Surrogate-model predictions

ML-predicted r2SCAN+rVV10 gives R-3c InF3(10-14) on P-3m1 Mg3Nb6O11(11-20) an interface separation energy of 2.4 J m-2.

ML-predicted r2SCAN+rVV10 gives P4/mmm FePt(001) on P63/mmc PdTe(10-10) an interface separation energy of 2.3 J m-2.